Machine-learning estimates, not calculations

At the ML-r2SCAN+rVV10 level, an orthorhombic LaRh(010)/kagome CoSn(10-10) stack shows a work of separation of 2.52 J/m².
At the ML-r2SCAN+rVV10 level, a fcc Al(111)/D0a TaNi3(001) stack shows a work of separation of 4.04 J/m².
At the ML-r2SCAN+rVV10 level, a fcc Au(110)/monoclinic Bi2In4S9(001) stack (remark: this method failed a lab check: work of separation) shows a work of separation of 1.1 J/m².
According to ML-r2SCAN+rVV10, a C40 TaGe2(10-10)/rhombohedral BaTiO3(11-20) stack (remark: this method failed a lab check: work of separation) has a work of separation of 1.68 J/m².
According to ML-r2SCAN+rVV10, Pnna BiNbO4(110) on C2/m ZnV2O6(001) has a work of separation of 1.11 J/m².
According to ML-r2SCAN+rVV10, a cubic RhSi(100)/rock-salt LaBi(100) stack has a work of separation of 1.97 J/m².
According to ML-r2SCAN+rVV10, P212121 Ag2SiO3(011) on P3121 Te(10-10) has a work of separation of 1.02 J/m².
At the ML-r2SCAN+rVV10 level, a hexagonal TiSe(10-10)/α-V2C(111) stack shows a work of separation of 3.18 J/m².
According to ML-r2SCAN+rVV10, a fcc Au(111)/rhombohedral CrGeTe3(0001) stack (remark: this method failed a lab check: work of separation) has a work of separation of 0.72 J/m².
According to ML-r2SCAN+rVV10, a trigonal CaI2(0001)/MoSi2-type OsAl2(001) stack has a work of separation of 0.22 J/m².
According to ML-r2SCAN+rVV10, a hexagonal MoN(11-20)/rhombohedral NiS(10-11) stack has a work of separation of 3.01 J/m².
At the ML-r2SCAN+rVV10 level, Al(111) on In2O3(110) (bixbyite structure) (remark: this method failed a lab check: a work of adhesion's change between two substrates) shows a work of separation of 1.97 J/m².
At the ML-r2SCAN+rVV10 level, R-3m Bi(0001) on P63/mmc YSF(0001) (remark: this method failed a lab check: work of separation) shows a work of separation of 0.29 J/m².
According to ML-r2SCAN+rVV10, a hexagonal PbI2(0001)/tetragonal Ca4As2O(101) stack has a work of separation of 0.39 J/m².
According to ML-r2SCAN+rVV10, a tetragonal Cr5B3(101)/C15 YRh2(110) stack has a work of separation of 4.78 J/m².
According to ML-r2SCAN+rVV10, a tetragonal InGaSb2(100) [zincblende (110)]/cubic Ar(111) stack has a work of separation of 0.13 J/m².